# A fitted model's guesses for materials that may not exist

1. La3InTe2 (space group P-1): ML-r2SCAN+rVV10 estimated band gap 0.00 eV